1. PdCaSn₄ [P4/mmm, tetragonal]: ML-r²SCAN elastic constant (C33) 88 GPa
2. ZrHf₂Ni₉ [R3̄m, rhombohedral]: ML-r²SCAN elastic constant (C33) 344 GPa
3. MgCaO₂ [P1̄, triclinic]: ML-r²SCAN elastic constant (C33) 208 GPa
4. CsCdAuS₂ [Cmme, orthorhombic]: ML-r²SCAN+rVV10 elastic constant (C33) 41 GPa
5. In₃Sn₂B₈Ir₂Ru₆W [P3m1, trigonal]: ML-r²SCAN elastic constant (C33) 277 GPa
6. CuMnS₂ [P4̄m2, tetragonal]: ML-r²SCAN+rVV10 elastic constant (C33) 93 GPa
7. Sr₅Ga₃ [I4/mcm, tetragonal]: ML-r²SCAN elastic constant (C33) 36 GPa
8. Sr₂Co₃O₈ [P1̄, triclinic]: ML-r²SCAN+U elastic constant (C33) 207 GPa
9. manganese molybdate [I4₁md, tetragonal]: ML-r²SCAN elastic constant (C33) 354 GPa
10. Al₄UPt₅ [P4/mmm, tetragonal]: ML-r²SCAN elastic constant (C33) 230 GPa
11. ScTaBi₄ [Amm2, orthorhombic]: ML-r²SCAN elastic constant (C33) 114 GPa
12. Ca5CrFe2Re3O19 [P212121]: ML-r²SCAN+U elastic constant (C33) 239 GPa
13. ordered AgIn₀.₅Al₀.₅ [Pmm2, orthorhombic]: ML-r²SCAN elastic constant (C33) 129 GPa
14. Ti₂V₂Ga₃ [Cmmm, orthorhombic]: ML-r²SCAN elastic constant (C33) 207 GPa
15. HgGeSe [Cmcm, orthorhombic]: ML-r²SCAN+rVV10 elastic constant (C33) 48 GPa
16. LuCuAs [P6̄2m, hexagonal]: ML-r²SCAN elastic constant (C33) 173 GPa
17. KBi₂SbO₆ [R3, rhombohedral]: ML-r²SCAN elastic constant (C33) 78 GPa
18. Na₄SiSnTe₆ [P4₂/nmc, tetragonal]: ML-r²SCAN+rVV10 elastic constant (C33) 37 GPa
19. Ca₂CuSb₂ [Cmc2₁, orthorhombic]: ML-r²SCAN+rVV10 and r²SCAN elastic constant (C33) 49 GPa
20. SnInGaO₄ [Imma, orthorhombic]: ML-r²SCAN+U elastic constant (C33) 198 GPa
21. HfMn₂Co₉ [P4/mmm, tetragonal]: ML-r²SCAN elastic constant (C33) 244 GPa
22. Cs₂HgHfTe₄ [I4̄2m, tetragonal]: ML-r²SCAN+rVV10 and r²SCAN elastic constant (C33) 32 GPa
23. CaMo [P4/nmm, tetragonal]: ML-r²SCAN elastic constant (C33) 52 GPa
24. Ca₂MoAu [P4/mmm, tetragonal]: ML-r²SCAN elastic constant (C33) 85 GPa